Estimates from a network trained on simulations for real and hypothetical materials:

When H_i in Al2Ca3P4 (C2/c) (at the defect's most favorable μ limit) is calculated with ML-r2SCAN with HSE06 band edges (remark: further charges may be stable), the defect formation energy at the valence band maximum (q = -1) is 2.4 eV.
When NiCo2Ge2 (Pmma) is calculated with ML-r2SCAN, the minimum plasma frequency is 2.6 eV.